The tabulated ML-estimated cell parameter a of MgHg6Cl8 (Fm-3m) is 1.68 nm.
The tabulated ML-estimated cell parameter a of KBaCrCl6 (P-31c) is 0.66 nm.
The tabulated ML-estimated cell parameter a of Rb4CdI6 (#128) is 1.10 nm.
The tabulated ML-estimated cell parameter a of Na3Ca3GaSb4 (#186) is 0.91 nm.
The tabulated ML-estimated cell parameter a of Rb3MoIO4 (#129) is 0.67 nm.
The tabulated ML-estimated cell parameter a of EuBr3 (R-3) is 0.73 nm.